# Surrogate-model predictions for known or invented materials (not simulated directly)

Calculations on V3Cu in contact with a-HfO2 with ML-DFT-r2SCAN (remark: a learned potential made the glass) yield a rigid work of separation of 2.78 J/m².

Calculations on the zinc nickel sulfide ZnNi3S4 (R-3m) with ML-r2SCAN+rVV10 yield a bulk modulus of 109 GPa.

Calculations on O vacancy migration in tantalum oxide nitride (Pbca) (ion charge: -2, path: the easiest) with ML-r2SCAN on a learned potential's paths yield a migration energy of 1.02 eV.

Calculations on amorphous Al41Si35Mg15Zr9 oxide with ML-DFT-r2SCAN (remark: a learned potential made the glass) yield a static k value of 7.7.

Calculations on C9H4Cl3CoO (P-1) with ML-DFT-HSE06 yield an estimated bandgap of 3.33 eV.

Calculations on F incorporated on the Se sublattice in rubidium silver hafnium selenide RbAgHfSe3 (Cmcm) with ML-r2SCAN+rVV10 with HSE06 band edges (remark: further charges may be stable) yield a trap level E_t − E_v (0/-) of 1.41 eV.

With ML-r2SCAN+rVV10, we obtain for zinc gallate (100) (Fd-3m) with a cesium hexachloroplatinate (110) (Fm-3m) overlayer (remark: this method failed a lab check) an ideal work of separation of 0.51 J/m².

Calculations on ditantalum silicide (101) (I4/mcm) on a ferric oxide (0001) (R-3c) substrate with ML-r2SCAN+rVV10 with HSE06 band edges (remark: this method failed a lab check) yield a barrier height Φ_Bn of 1.04 eV.